{"compound": "monoclinic CsSb", "space_group": "Cm, no. 8", "method": "ML-r2SCAN and r2SCAN+rVV10", "RI": 2.64}
{"compound": "tetragonal F₁₂Li₃PTa", "space_group": "P-4m2, no. 115", "method": "ML-r2SCAN", "DOS effective mass md* of the conduction band [m0]": 14.6}
{"compound": "Zn4Cd2I14Br", "space_group": "C2/c", "method": "ML-HSE06", "estimated Eg (direct) [eV]": 1.46}
{"compound": "tetragonal B₂GeLaNb₂", "space_group": "I4/mmm, no. 139", "method": "ML-r2SCAN", "B/G": 1.75}
{"compound": "orthorhombic Au₃CoSc₁₂", "space_group": "Cmcm, no. 63", "method": "ML-r2SCAN", "ωp,min [eV]": 0.93}
{"compound": "tetragonal As₂Au₃CuZn₄", "space_group": "P-4m2, no. 115", "method": "ML-r2SCAN", "fraction of daylight transmitted by a 10-nm-thick film [%]": 22.4}
{"compound": "Ge10H12BeBi4O4", "space_group": "P212121", "method": "ML-r2SCAN+rVV10 shifted to the HSE06 gap", "birefringence in the long-wavelength limit": 0.156}
{"compound": "triclinic Cl₂Ge₁₅H₁₄O₂S", "space_group": "P-1, no. 2", "method": "ML-r2SCAN+rVV10 shifted to the HSE06 gap", "η_max of an ideal 0.5 μm thick solar cell (direct transitions only) [%]": 13.3}